## tetragonal Ga2Co12Ge3 (P4_2/nmc, no. 137)
ML-r²SCAN results
energy by which FM order is favored over the best competing order: 28 meV per magnetic atom

## K2SnCl6 (P4/mnc)
ML-r2SCAN+rVV10 results
valence-band separation E_v1 − E_v2: 0.001 eV